Estimates, from a fitted model

If I recall correctly, ZnBi2O5.9S0.1 has an ML-estimated band gap energy of 2.05 eV.

AsSe0.9Te0.1I has a room-temperature ML-estimated band gap of 1.50 electron-volts.

The ML-estimated band gap of NaH2IBr2 is roughly 5.54 eV.

The ML-estimated band gap of YBiSTeO is 0.44 electronvolts (room temperature).

The ML-estimated bandgap of Ga3CuP2Se2 is 1.66 eV at ambient temperature.

The ML-estimated forbidden gap of Tl2SiSe3 is 1.51 eV at ambient temperature.

Under ambient conditions, PbS0.8Se0.2 has an ML-estimated forbidden gap of 0.39 eV.

- Ba2.7Sn0.3O4: ML-estimated band gap ~ 3.51 eV

ZnSn(AlO3)2 shows an ML-estimated band gap of around 4.86 eV.

Figure 3. Structure of Ba2GdAs0.6Bi0.4Se5, whose ML-estimated band gap energy is 1.9 electronvolts.

Nominal ML-estimated band gap E_g of Ca5Zn6Bi6Cl4O26: 3.16 electron-volts

Similarly, the ML-estimated band gap of KAg2.82Tl0.18Se2 is 1.32 eV.